* (10-16)-oriented LiBa2BiTe surface (P63/mmc): an ML model of the study of adsorption in HSE06 (starting from r²SCAN's structures) energy of fluorine adsorption with the Heyd–Scuseria–Ernzerhof (HSE06) functional -1.44 eV
* (001)-oriented NaTiO2 surface (Pmmn): ML-RPBE DFT (RPBE) adsorption energy for N* 0.66 eV
* (10-17)-oriented Hf2ON surface (R-3m): ML-RPBE DFT (RPBE) adsorption energy for O* -2.34 eV
* Ca6In3Sb4As8Pt12 (Pmmm), (101) surface: ML-r²SCAN r2SCAN Ead(CO) -1.31 eV
* (011)-oriented Lu3Cu4Mn4 surface (Immm): ML-RPBE DFT (RPBE) adsorption energy for O* -2.19 eV
* (100)-oriented Ni3PtSi4 surface (P21/m): ML-RPBE DFT (RPBE) adsorption energy for H* -0.47 eV
* La6Mg18Ga11Si15 (P1), (10-1) surface: ML-RPBE DFT (RPBE) adsorption energy for H* -0.29 eV
* (10-10)-oriented Cu2GaFeO4 surface (P-3m1): ML-RPBE DFT (RPBE) adsorption energy for N* 2.77 eV